Properties predicted by machine learning for possibly hypothetical materials (not first-principles results):

According to ML-DFT-r2SCAN, oxygen in nickel at 500 K has a grain boundary segregation free energy of -1.32 eV.
According to ML-DFT-r2SCAN, boron in palladium at 750 K has a grain boundary segregation free energy of -0.31 eV.